Estimates, from a fitted model

For each compound: ML-estimated enthalpy of formation [eV per atom]; ML-estimated Youngs modulus [gigapascals]; ML-estimated Debye temperature θ_D [kelvins]; ML-estimated thermal conductivity [W/(m K)]; ML-estimated volume per atom [Å³]
NNaOZr is -2.23 207 550 6.6 12.65
Gd2C2O2 is -2.24 95 302 5.1 15.05
Sb₅AsO₁₀ [P2₁2₁2₁] is -1.47 48.5 252 1.57 15.94
O₃As₈ is -0.51 47.4 245 3.14 20.5
SnK₂F₆ is -2.98 34.3 257 2.62 15.23
Ta₃Te₄ [C2/m] is -0.42 82 191 2.09 25.6
Hg₂₁Fe₂Cs₆ is -0.15 19.9 89.1 1.97 30.3
HoMg2 [P63/mmc] is -0.11 62 277 17.5 25.6
RhAg is 0.19 152 289 58 15.23
Co₂₀Tl₃₁ is 0.26 72 170 7.5 19.07
KS₂ is -0.80 20.4 213 1.28 27.5
Gd₂Tb is -0.08 55 173 6.4 32.5
SrSiCl6 is -1.99 24.3 213 0.93 26.7
Bi₂Zr₄O₁₁ is -2.97 175 421 2.51 13.25
IrBi₂Se₅ is -0.34 55 167 1.26 24.7
Gd2Cu3 is -0.21 64 214 16.3 19.58
K2Mg3Se4O16 is -1.64 67 368 2.12 13.89
Mg₂S₃ is -1.30 84 428 3.21 19.53
Gd₃FeO₆ is -3.30 162 403 3.56 13.84
W₃Mn₂O₈ is -2.04 171 384 6.0 11.51
Co2SiMo [Fm-3m] is -0.35 237 407 19.8 11.90
Mo₅Cd is 0.11 235 368 43.7 16.28
Ni₁₉Al₁₂ is -0.55 202 471 32.4 11.75
La₃GeN₄Cl [Pnma] is -1.55 126 349 2.64 17.25
CuAsTe is -0.07 60 221 2.98 24.3
CrH₂Cl₅ is -1.08 23.9 235 1.74 20.0
Ba₂PdO₄ is -2.07 107 311 1.89 16.38
TaI₅ is -0.47 18.3 99.3 0.69 38.6
GdSn₀.₆Co₀.₄O₂.₉₆₈ is -2.79 183 427 3.18 12.58
C₉H₈Se is 0.07 11.0 239 3.00 10.72
Fe₂Se is -0.20 79 259 4.53 14.73
YP₃ is -0.89 109 385 3.84 19.45